Neural-network predictions (not calculations)

ML-r2SCAN+U run on NiO₈Se₂Sr in #146 finished: hole eff. mass = 9.9 m_0
ML-r2SCAN+rVV10 run on Ga₃I₄Tl in #65 finished: hole eff. mass = 0.246 m_0
ML-r2SCAN+rVV10 run on Br₂OPd in #2 finished: hole eff. mass = 1.59 m_0
ML-r2SCAN+rVV10 run on BClH₆N₆O₂ in #14 finished: hole eff. mass = 9.1 m_0